Machine-learning estimates, not calculations

orthorhombic IrGe(001)/tetragonal Zr2Si(101) interface by ML-estimated r2SCAN+rVV10 -> work of separation 3.6 J/m²
Fm-3m VH2(111) on R-3m B6As(0001) by ML-estimated r2SCAN+rVV10 (remark: this method failed a lab check: work of separation) -> work of separation 3 J/m²